Neural-network predictions for real and hypothetical materials:

K2Hf3S7 [P63/m] by ML-r²SCAN+rVV10 => energy of formation -1.80 eV per atom